Machine-learning estimates, not calculations

## Nb2GaC (0001)/MnIr (110) junction
ML-r²SCAN+rVV10 results
W_sep: 5.2 J/m2

## TiB2 (10-11)/Rh (111) junction
ML-r²SCAN+rVV10 results
W_sep: 4.7 J/m2

## ZrGe (001)/Ni3Sn4 (100) junction
ML-r²SCAN+rVV10 results
W_sep: 2.7 J/m2

## Mo (110)/rhombohedral GeTe (11-20) junction
ML-r²SCAN+rVV10 results
remark: this method failed a lab check: work of separation
W_sep: 2.6 J/m2